a-As45Si8S17Se30 | ML-r²SCAN+D3 (remark: a learned potential made the glass) | energy of formation per atom -0.1 eV atom⁻¹
a-Ge6Sb7Te37Se50 | ML-r²SCAN+D3 (remark: a learned potential made the glass) | energy of formation per atom 0.0 eV atom⁻¹
a-Ga15Si6Se58Te21 | ML-r²SCAN+D3 (remark: a learned potential made the glass) | energy of formation per atom -0.2 eV atom⁻¹
a-As32Te56S12 | ML-r²SCAN+D3 (remark: a learned potential made the glass) | energy of formation per atom 0.1 eV atom⁻¹
amorphous Si92La8 oxynitride with 15% N | ML-DFT-r2SCAN (remark: a learned potential made the glass) | energy of formation per atom -2.6 eV atom⁻¹
amorphous Si61Sr31Sc8 oxide | ML-DFT-r2SCAN (remark: a learned potential made the glass) | energy of formation per atom -3.1 eV atom⁻¹
a-Si11Ge10Te55Ga24 | ML-r²SCAN+D3 (remark: a learned potential made the glass) | energy of formation per atom -0.2 eV atom⁻¹
amorphous 83SiO2-17MgO (mol%) | ML-DFT-r2SCAN (remark: a learned potential made the glass) | energy of formation per atom -2.9 eV atom⁻¹
a-Ge0.83Mg0.17O1.471N0.239 | ML-DFT-r2SCAN (remark: a learned potential made the glass) | energy of formation per atom -2.0 eV atom⁻¹
a-Si0.88Ta0.07Y0.05O1.412N0.398 | ML-DFT-r2SCAN (remark: a learned potential made the glass) | energy of formation per atom -2.5 eV atom⁻¹
amorphous Ge31S12Sb9Te48 | ML-r²SCAN+D3 (remark: a learned potential made the glass) | energy of formation per atom 0.0 eV atom⁻¹
a-S17Te72Si11 | ML-r²SCAN+D3 (remark: a learned potential made the glass) | energy of formation per atom 0.0 eV atom⁻¹